Estimates, from a fitted model

# ML-estimated band-gap energy [electron volts]; ML-estimated compression modulus [GPa]; ML-estimated volume per atom [Å³]; ML-estimated Debye temperature [kelvins]; ML-estimated formation enthalpy [eV atom⁻¹]
Al2PbS4 | 2.81 33 23 250 -1.10
NaIn₀.₇Ga₀.₃Te₂ | 1.43 22 31 160 -0.69
Na₀.₉₇Li₀.₀₃H | 5.32 20 14.2 490 -0.30
P2₁/c BaRbS₃Sb | 2.49 21 31 180 -1.37
Sr₁.₄Ca₀.₆CuO₃ | 1.45 110 13.9 460 -2.38
KTmCdTe₃ | 1.79 23 34 150 -1.15
Pd(SO₃)₂ | 2.39 18 14.2 240 -1.19
Ti₀.₆Ge₀.₄CdO₃ | 3.51 160 11.4 440 -2.20